# Neural-network predictions (not first-principles results)

[ML-r²SCAN] V3Pt in contact with amorphous HfSiO4 (remark: a learned potential made the glass; this method failed a lab check): effective metal work function = 4.29 eV
[ML-r²SCAN] Ni3Ca on amorphous HfO2 (remark: a learned potential made the glass; this method failed a lab check): effective metal work function = 3.48 eV
[ML-r²SCAN] Nb3Al in contact with amorphous Al2O3 (remark: a learned potential made the glass; this method failed a lab check): effective metal work function = 3.84 eV
[ML-r²SCAN] largely disordered Al3Cu on amorphous Al2O3 (remark: a learned potential made the glass; this method failed a lab check): effective metal work function = 3.59 eV
[ML-r²SCAN] Ti3Al in contact with amorphous ZrO2, with 2 interfacial O atoms per nm² (remark: a learned potential made the glass; this method failed a lab check): effective metal work function = 3.68 eV
[ML-r²SCAN] crystalline Ag3Os in contact with amorphous ZrO2 (remark: a learned potential made the glass; this method failed a lab check): effective metal work function = 4.27 eV
[ML-r²SCAN] Co3Cr on amorphous HfO2 (remark: a learned potential made the glass; this method failed a lab check): effective metal work function = 4.23 eV
[ML-r²SCAN] Lu in contact with amorphous ZrO2, with 4.5 interfacial O atoms per nm² (remark: a learned potential made the glass; this method failed a lab check): effective metal work function = 3.49 eV
[ML-r²SCAN] largely disordered Be3In in contact with amorphous Al2O3 (remark: a learned potential made the glass; this method failed a lab check): effective metal work function = 3.72 eV
[ML-r²SCAN] Ag3Mo in contact with amorphous ZrO2, with 7 interfacial O atoms per nm² (remark: a learned potential made the glass; this method failed a lab check): effective metal work function = 5.27 eV
[ML-r²SCAN] La3Fe in contact with amorphous Al2O3 (remark: a learned potential made the glass; this method failed a lab check): effective metal work function = 3.38 eV
[ML-r²SCAN] crystalline TiZrN2 in contact with amorphous Al2O3 (remark: a learned potential made the glass; this method failed a lab check): effective metal work function = 3.21 eV